1. BaS(100)/MgAl₂C₂(0001) heterojunction: ML-r²SCAN+rVV10 with HSE06 band edges VBO (film − the substrate) -1.83 eV